Machine-learning estimates, not calculations

Fe2B(001)/LiTl(110)
functional: ML-r²SCAN+rVV10
interfacial work of separation: 2.1 J m⁻²

ZnGeP2(110)/Ba2TiO4(10-1)
functional: ML-r²SCAN+rVV10
interfacial work of separation: 1.1 J m⁻²

CaTiO3(001)/LaTaO4(001)
functional: ML-r²SCAN+rVV10
interfacial work of separation: 1.3 J m⁻²

Ba2ZnAs2(010)/monoclinic Ga2O3(100)
functional: ML-r²SCAN+rVV10
interfacial work of separation: 0.7 J m⁻²

Ti5Te4(100)/Sr2GeSe4(100)
functional: ML-r²SCAN+rVV10
remark: this method failed a lab check: work of separation
interfacial work of separation: 0.5 J m⁻²

CuSe2(010)/Ag2BaS2(0001)
functional: ML-r²SCAN+rVV10
remark: this method failed a lab check: work of separation
interfacial work of separation: 0.6 J m⁻²

V(110) on a SiC(10−10) (4H type) substrate
functional: ML-r²SCAN+rVV10
remark: this method failed its lab check
interfacial work of separation: 4.5 J m⁻²

CaO2(001)/Cs2P3(001)
functional: ML-r²SCAN+rVV10
interfacial work of separation: 0.3 J m⁻²

Gd2BiO2(001)/In(001)
functional: ML-r²SCAN+rVV10
interfacial work of separation: 1.6 J m⁻²

PtF4(010)/NaRhO2(0001)
functional: ML-r²SCAN+rVV10
interfacial work of separation: 2.3 J m⁻²

SnNb2O6(100)/Sr4P2O(101)
functional: ML-r²SCAN+rVV10
interfacial work of separation: 1.2 J m⁻²

ThOSe(001)/K2MgH4(001)
functional: ML-r²SCAN+rVV10
interfacial work of separation: 0.3 J m⁻²

F-43m CdTe(110) on P21/c Ca3WO6(10-1)
functional: ML-r²SCAN+rVV10
interfacial work of separation: 0.5 J m⁻²

GeAsSe(001)/BaNiF6(10-10)
functional: ML-r²SCAN+rVV10
interfacial work of separation: 0.3 J m⁻²

Pnma YAlO3(001) on F-43m InAs(110)
functional: ML-r²SCAN+rVV10
interfacial work of separation: 0.9 J m⁻²

P63/mmc ScTe(10-10) on C2/m BiSe2(10-1)
functional: ML-r²SCAN+rVV10
remark: this method failed a lab check: work of separation
interfacial work of separation: 1.4 J m⁻²

LaSe(100)/MgAg(110)
functional: ML-r²SCAN+rVV10
interfacial work of separation: 1.1 J m⁻²

Sc2C(01-11)/TiB(210)
functional: ML-r²SCAN+rVV10
interfacial work of separation: 3.1 J m⁻²

ZnSiAs2(100)/hexagonal GaN(11-20)
functional: ML-r²SCAN+rVV10
interfacial work of separation: 1 J m⁻²

PbSe(111)/cubic ZnS(111)A
functional: ML-r²SCAN+rVV10
interfacial work of separation: 0.5 J m⁻²

Au(001) on a MgB-terminated aluminium diboride-structured MgB2(10−14) substrate
functional: ML-r²SCAN+rVV10
remark: this method has passed no lab check, and failed one on pairs that react
interfacial work of separation: 2.6 J m⁻²

Fm-3m Al(110) on Pnma CaTiO3(001)
functional: ML-r²SCAN+rVV10
remark: this method failed a lab check: work of separation
interfacial work of separation: 1.5 J m⁻²

P-3m1 ZrSe2(0001) on P63/mmc InGaO3(10-12)
functional: ML-r²SCAN+rVV10
interfacial work of separation: 0.3 J m⁻²

CaNb2O4(100)/GaAs(100)
functional: ML-r²SCAN+rVV10
interfacial work of separation: 1.3 J m⁻²